# Output of a DFT surrogate for known or invented materials (not calculations)

[ML-DFT-r2SCAN] As3 Sc8 Sn1 Te4 (R-3m): volume-normalized absorption cross section of a small nanosphere in water (400–700 nm) = 13.3 μm²/μm³